According to ML-r2SCAN with hybrid band edges, the a-Hf0.5Si0.5O1.71N0.19/4H-SiC interface (remark: a learned potential made the glass; this method failed a lab check) has an electron barrier of 1.57 eV.